Estimated by a model fitted to DFT

4H-SiC, nearest-neighbour configuration of a single Ni atom replacing C and Sn occupying one C site | ML-estimated HSE06 (remark: shallow levels aren't counted) | transition level below conduction band (+2/+1) 2.27 eV